Estimates from a network trained on simulations for possibly hypothetical materials.

Formula, Space group, Case, Theory, Remark, Result
Bi4Te3S, R-3m, -, ML-r²SCAN+rVV10, -, intraband plasma frequency 0.73 eV
Sc2Hf3Co2, P-1, -, ML-r2SCAN, -, compression modulus 98 GPa
Ba8AuP5, I-4, temp. 300 K, ML-r2SCAN, -, isotopically pure κph 1.03 W/m·K
"(Mg,Al)Ox-inserted amorphous SiO2/HfO2 (inserted cations: 75% Mg, 25% Al)", -, -, ML-r2SCAN, a learned potential made the glass; this method failed a lab check; the HfO2 is largely crystalline, threshold-voltage change (ΔVTH) -0.254 V
amorphous Sc0.8Hf0.2O0.97N0.42 on GaSb, -, -, ML-r²SCAN with hybrid band edges, a learned potential made the glass; this method failed a lab check, conduction band offset (Sc0.8Hf0.2O0.97N0.42 relative to GaSb) 1.72 eV
AlAgAu, C2/m, -, ML-r2SCAN, -, elastic shear modulus 33.5 GPa
Ge(110) (Fd-3m) grown on BAs(110) (F-43m), -, -, ML-r²SCAN+rVV10 with HSE06 band edges, -, valence band offset (Ge relative to BAs) 0.32 eV
Fm-3m NdSe(100) on P42/mcm AgTaF6(102), -, -, ML-r²SCAN+rVV10 with HSE06 band edges, this method failed a lab check; 4f levels left out, n-type SBH 1.21 eV